Machine-learning estimates, not calculations

Calculations on C on Hf's site next to Ta on Hf's site in monoclinic HfO2 with ML-HSE06 yield a Fermi-level-dependent binding energy at mid-gap of 0.54 eV.